Machine-learning estimates, not calculations

surrogate r2SCAN+rVV10 gives the hexagonal MoP(0001)/cubic V3Ge(111) interface a work of separation per unit area of 5.5 J/m^2.
surrogate r2SCAN+rVV10 predicts that the tetragonal HfH2(112)/trigonal La2O2S(01-11) interface (remark: this method failed a lab check: work of separation) has a work of separation per unit area of 1.2 J/m^2.
surrogate r2SCAN+rVV10 predicts that the monoclinic Ni3Sn4(001)/trigonal SrMg2Bi2(0001) interface (remark: this method failed a lab check: work of separation) has a work of separation per unit area of 1 J/m^2.
surrogate r2SCAN+rVV10 predicts that Pmc21 ScAlN2(110) [wurtzite (10-10)] on F-43m InP(110) has a work of separation per unit area of 1.1 J/m^2.
surrogate r2SCAN+rVV10 predicts that CoAl(110) on Hf-ended SrHfO3(101) (orthorhombic perovskite structure) (remark: this method failed a lab check: a work of adhesion's change between two substrates) has an interface separation energy of 1.7 J/m^2.
surrogate r2SCAN+rVV10 predicts that I4/mmm Na4OI2(001) on R-3m MgAl2Se4(0001) has a work of separation per unit area of 0.2 J/m^2.
surrogate r2SCAN+rVV10 predicts that the monoclinic TaS3(10-1)/rhombohedral CdCl2(0001) interface (remark: this method failed a lab check: work of separation) has a work of separation per unit area of 0.2 J/m^2.
surrogate r2SCAN+rVV10 predicts that P4/nmm TaMoN(001) on P-3m1 SrMg2As2(10-11) (remark: this method failed a lab check: work of separation) has a work of separation per unit area of 0.8 J/m^2.
surrogate r2SCAN+rVV10 predicts that the 3C-Ag(110)/trigonal GeO2(10-11) interface (remark: this method failed a lab check: work of separation) has a work of separation per unit area of 1.5 J/m^2.
surrogate r2SCAN+rVV10 gives I4/mmm Tb2O2Te(101) on P63/mmc TlInS2(0001) a work of separation per unit area of 0.6 J/m^2.
surrogate r2SCAN+rVV10 gives R-3m Tl2O(0001) on 6H SiC(0001)B a work of separation per unit area of 1.2 J/m^2.
surrogate r2SCAN+rVV10 predicts that the cubic CoSi(100)/orthorhombic Zr3AlN(001) interface has a work of separation per unit area of 3.5 J/m^2.
surrogate r2SCAN+rVV10 predicts that the hexagonal MoP(10-10)/A-Nd2O3(01-11) interface (remark: this method failed a lab check: work of separation) has a work of separation per unit area of 1.1 J/m^2.
surrogate r2SCAN+rVV10 predicts that the γ-Ni(100)/cubic LaTe(100) interface has a work of separation per unit area of 2.4 J/m^2.
surrogate r2SCAN+rVV10 predicts that the cubic YbHg(110)/tetragonal Mo2N(101) interface has a work of separation per unit area of 2.7 J/m^2.
surrogate r2SCAN+rVV10 gives the trigonal Ag2F(10-10)/orthorhombic SrSn(010) interface a work of separation per unit area of 2 J/m^2.